# Approximate values from a learned model for real and hypothetical materials (not first-principles results)

ML-r2SCAN gives Al$_6$Fe$_2$MgPd$_3$(001) surface [P4/mmm, no. 123] a surface formation energy of 1.2 J m-2.